film of TiO2 (112) (I41/amd) on rhombohedral MgCN2 (01-12) / ML-r2SCAN+rVV10 with HSE06 band edges / valence offset (film less substrate): -1.50 eV
GdSi2/In2AsP (001) interface / ML-r2SCAN / interface energy: -0.52 J/m²